Estimates, from a fitted model

# ML-estimated forbidden gap [electron-volts]; ML-estimated bulk modulus [GPa]; ML-estimated mean atomic volume [Å³]; ML-estimated Debye temperature [kelvins]; ML-estimated formation enthalpy [eV/atom]
CdSiSe3 [R-3] = 2.31, 43.2, 24.5, 205, -0.63
WSe0.08S0.92Br4 = 1.79, 11.5, 30.3, 117, -0.58
palladium strontium oxide Pd0.96Sr0.04O = 0.54, 195, 11.80, 347, -0.71
Ta2S5 = 0.81, 41.2, 20.2, 236, -1.01
ruthenium tin sulfide Ru0.94Sn0.06S1.9 = 1.35, 182, 14.97, 520, -0.67
Sn0.47Te0.35Pb0.53Se0.65 = 0.15, 46.0, 29.6, 185, -0.42
cesium bismuth telluride CsBiTe2 = 0.54, 26.2, 40.3, 145, -0.63
Bi1.29Sb0.71S3 = 1.35, 34.1, 24.8, 196, -0.31